Estimated by a model fitted to DFT

We ran ML-HSE on a complex of the Be interstitial and substitutional Ag on the Zn site in ZnO and found that its pair binding energy (positive means attraction) for (Ag_Zn-Be_i)•• from Ag_Zn× + Be_i•• is 0.6 eV.
When a complex of the Fe interstitial and As at a substitutional site in Si is calculated with ML-HSE, the pair binding energy (positive means attraction) for (As_Si-Fe_i)•• from As_Si• + Fe_i• is -0.45 eV.